Estimated by a model fitted to DFT

{"formula": "4H-SiC", "case": "Co interstitial and Be substituting for Si side by side", "xc": "surrogate HSE06", "binding energy (attraction positive) for Be_Si(-1) + Co_i(+1) → Be_Si–Co_i(0) [eV]": 2.6}
{"formula": "monoclinic HfO2", "case": "one P atom in place of a host O atom in the first coordination shell of Nb at a site normally held by Hf", "xc": "surrogate HSE06", "remark": "shallow levels aren't counted", "ε(+2/0) referenced to the valence band edge [eV]": 2.16}
{"formula": "α-Al2O3", "case": "Cu substituting for Al next to Sc substituting for Al", "xc": "ML-estimated HSE06", "pair binding energy (Cu_Al(-1) + Sc_Al(0) → Cu_Al–Sc_Al(-1)) [eV]": 0.23}
{"formula": "wurtzite GaN", "sg": "P63mc", "case": "C on Ga's site next to Nb on Ga's site", "xc": "ML-estimated HSE06", "remark": "shallow levels aren't counted", "+1/0 ionization level above the VBM [eV]": 3}